According to ML-r2SCAN+rVV10, a film of cubic Li2O(111) on cubic Cs(111) has a d_min (film–substrate) of 3.17 Å.